Machine-learning estimates, not calculations

ML-r2SCAN+rVV10 run on orthorhombic SrSnO3(001) deposited on orthorhombic Ag2SO4(011) finished: work of separation per unit area = 1.33 J m⁻²
ML-r2SCAN+rVV10 run on hexagonal ScB2(11-20) deposited on cubic ScPtSb(110) (remark: this method failed a lab check: work of separation) finished: work of separation per unit area = 2.61 J m⁻²